Estimates, from a fitted model

Table. ML-estimated band gap [electronvolts].
Rb2Ga2Si0.98Ge0.02S6, 3.59
KP2H3C2O3, 5.03
NaSr6Li2Al5N10, 3.20
ErV2Bi0.4Nd0.6O8, 3.05
NaPrIn2S6, 1.73
BaCu1.92Tl0.08GeSe4, 1.86
NBr0.09I2.91, 1.55
As0.4Sb3.6GeSe3, 0.70
Ca0.6Zn0.4O, 4.61
La4GaSbO9, 3.91
CsCeTeS, 2.30
AgLaSnSe4 (P21/c), 1.36
In2Ag2GeW2S10, 1.75
SbF, 1.66
K2IrSe3, 1.09
B0.2C0.8, 2.82
Ho3LiGeSe7, 1.98
Ag3PSe4, 1.60
In0.4P0.6AgSe2, 1.70
YRbHg2Pd2Se6, 1.24
Mg7Sb2O12, 4.90
Te0.97Se0.03Br4, 2.27
BaCuBiO3, 2.04
BSb0.04P0.96, 2.03
La11Si3Ag3O24, 4.04
Mg4SiSn3P8, 2.00
Dy3CdS3I3Cl2, 3.03
Ga0.89B0.11N, 3.54
Sr0.25Ca2Al8Pb0.75O15, 5.47
Sb1.86Li0.14S3 (Pnma), 1.69
IrSO3, 2.96
YHgTe3 (Pnma), 0.80